# Surrogate-model predictions

Compound, Symmetry, Functional, vt [km/s]
CeGa13Co15Sn6, P-3m1, ML-r2SCAN, 2.75